Estimates for ideal, clean interfaces

film of cubic SrHg(110) on tetragonal Pb2ZrTiO6(100) [perovskite (110)]
functional: surrogate r2SCAN+rVV10
remark: this method failed a lab check: work of separation
work of separation W_sep: 1.89 J/m²

Tl(0001) deposited on MnP-type NiGe(210)
functional: surrogate r2SCAN+rVV10
remark: this method has passed no lab check, and failed one on pairs that react
work of separation W_sep: 1.35 J/m²

P213 RhSi(111) on P63mc GaN(0001)A
functional: surrogate r2SCAN+rVV10
remark: this method failed a lab check: work of separation
work of separation W_sep: 4.38 J/m²

Pm-3m FeNi3(110) on P63/mmc Tc(10-11)
functional: surrogate r2SCAN+rVV10
work of separation W_sep: 5.4 J/m²

film of rhombohedral As(0001) on hexagonal HfB2(0001)
functional: surrogate r2SCAN+rVV10
work of separation W_sep: 2.18 J/m²

Cmce Bi2TeO6(010) on Pnma SrH2(100)
functional: surrogate r2SCAN+rVV10
work of separation W_sep: 1.4 J/m²

Ibam Ba2ZnSb2(010) on P-4m2 AlInAs2(100) [zincblende (110)]
functional: surrogate r2SCAN+rVV10
work of separation W_sep: 0.56 J/m²

film of hexagonal Zr3Al3C5(0001) on monoclinic HgCdO2(010)
functional: surrogate r2SCAN+rVV10
remark: this method failed a lab check: work of separation
work of separation W_sep: 3.07 J/m²